Machine-learning estimates, not calculations

YbPd(110)/CaMg2Sb2(10-11) by estimated r2SCAN+rVV10 (remark: this method failed a lab check: work of separation) => work of separation 1.1 J/m²
Ir3Si4(100)/Fe(100) by estimated r2SCAN+rVV10 => work of separation 4.4 J/m²